Ir(001) on WC-ended W2C(110) (ζ-Fe2N structure) | ML-r²SCAN+rVV10 (remark: this method failed a lab check) | interfacial cleavage energy: 5.4 J m-2
paratellurite-structured TeO2 (101) covered by Hf (0001) | ML-r²SCAN+rVV10 (remark: this method failed a lab check) | interfacial cleavage energy: 5.3 J m-2
FeB-structured TiSi (110) covered by Ga (010) | ML-r²SCAN+rVV10 (remark: this method failed a lab check) | interfacial cleavage energy: 2.1 J m-2
CuAu(101) on SrF2(111) (fluorite structure) | ML-r²SCAN+rVV10 (remark: this method failed a lab check) | interfacial cleavage energy: 0.5 J m-2
rutile-structured ZnF2 (100) covered by Os (0001) | ML-r²SCAN+rVV10 (remark: this method failed a lab check) | interfacial cleavage energy: 0.9 J m-2
BaO-ended cubic perovskite-structured BaSnO3 (001) covered by Mg (0001) | ML-r²SCAN+rVV10 (remark: this method failed a lab check) | interfacial cleavage energy: 0.7 J m-2
calcite-structured MgCO3 (10−14) covered by Cu3Au (111) | ML-r²SCAN+rVV10 (remark: this method failed a lab check) | interfacial cleavage energy: 0.5 J m-2
rhombohedral perovskite-structured LaAlO3 (10−10) covered by Zn (0001) | ML-r²SCAN+rVV10 (remark: this method failed a lab check) | interfacial cleavage energy: 0.7 J m-2
Pt(111) on TaB(111) (CrB structure) | ML-r²SCAN+rVV10 (remark: this method failed a lab check) | interfacial cleavage energy: 5.0 J m-2
calcite-structured MgCO3 (10−14) covered by CuPd (110) | ML-r²SCAN+rVV10 (remark: this method failed a lab check) | interfacial cleavage energy: 0.6 J m-2
B-type pentoxide-structured Ta2O5 (110) covered by CuPd (110) | ML-r²SCAN+rVV10 (remark: this method failed a lab check) | interfacial cleavage energy: 1.2 J m-2
antifluorite-structured Li2O (110) covered by Cu (001) | ML-r²SCAN+rVV10 (remark: this method failed a lab check) | interfacial cleavage energy: 1.1 J m-2
calcium hexaboride-structured LaB6 (111) covered by Rh (111) | ML-r²SCAN+rVV10 (remark: this method failed a lab check) | interfacial cleavage energy: 3.3 J m-2
MnP-structured PtSi (011) covered by TiN (001) | ML-r²SCAN+rVV10 (remark: this method failed a lab check) | interfacial cleavage energy: 1.6 J m-2
Ba(110) on Ta2O5(110) (B-type pentoxide structure) | ML-r²SCAN+rVV10 (remark: this method failed a lab check) | interfacial cleavage energy: 1.9 J m-2
CuAl2-structured Mo2B (101) covered by Tl (0001) | ML-r²SCAN+rVV10 (remark: this method failed a lab check) | interfacial cleavage energy: 2.1 J m-2
Sb(0001) on MgGa2O4(001) (spinel structure) | ML-r²SCAN+rVV10 (remark: this method failed a lab check) | interfacial cleavage energy: 0.4 J m-2
tungsten carbide-structured MoC (10−10) covered by Co (0001) | ML-r²SCAN+rVV10 (remark: this method failed a lab check) | interfacial cleavage energy: 4.8 J m-2
CrB-structured NbB (111) covered by Ag (001) | ML-r²SCAN+rVV10 (remark: this method failed a lab check) | interfacial cleavage energy: 2.5 J m-2
α-MoB-structured MoB (112) covered by CuAu (101) | ML-r²SCAN+rVV10 (remark: this method failed a lab check) | interfacial cleavage energy: 3.0 J m-2
NiAl(110) on Li2SiO3(100) (lithium metasilicate structure) | ML-r²SCAN+rVV10 (remark: this method failed a lab check) | interfacial cleavage energy: 0.5 J m-2
rutile-structured SnO2 (110) covered by Sb (0001) | ML-r²SCAN+rVV10 (remark: this method failed a lab check) | interfacial cleavage energy: 0.7 J m-2
orthorhombic perovskite-structured LaGaO3 (100) covered by Au (001) | ML-r²SCAN+rVV10 (remark: this method failed a lab check) | interfacial cleavage energy: 0.9 J m-2
Nb(110) on Si-ended W5Si3(110) (W5Si3 structure) | ML-r²SCAN+rVV10 (remark: this method failed a lab check) | interfacial cleavage energy: 4.2 J m-2
Mo-ended cubic perovskite-structured SrMoO3 (001) covered by Pb (111) | ML-r²SCAN+rVV10 (remark: this method failed a lab check) | interfacial cleavage energy: 1.0 J m-2
W5Si3-structured Mo5Si3 (101) covered by Tl (0001) | ML-r²SCAN+rVV10 (remark: this method failed a lab check) | interfacial cleavage energy: 1.7 J m-2
GeO2 (100) (rutile type) covered by W (110) | ML-r²SCAN+rVV10 (remark: this method failed a lab check) | interfacial cleavage energy: 2.9 J m-2
thortveitite-structured Y2Si2O7 (110) covered by NiAl (110) | ML-r²SCAN+rVV10 (remark: this method failed a lab check) | interfacial cleavage energy: 1.0 J m-2
Nb(110) on ThO2(110) (fluorite structure) | ML-r²SCAN+rVV10 (remark: this method failed a lab check) | interfacial cleavage energy: 1.5 J m-2
CrB-structured TaB (111) covered by Pt (001) | ML-r²SCAN+rVV10 (remark: this method failed a lab check) | interfacial cleavage energy: 5.2 J m-2
Ni(001) on B-ended ScB2(11−21) (aluminium diboride structure) | ML-r²SCAN+rVV10 (remark: this method failed a lab check) | interfacial cleavage energy: 4.9 J m-2
Zn(0001) on W2B(101) (CuAl2 structure) | ML-r²SCAN+rVV10 (remark: this method failed a lab check) | interfacial cleavage energy: 3.2 J m-2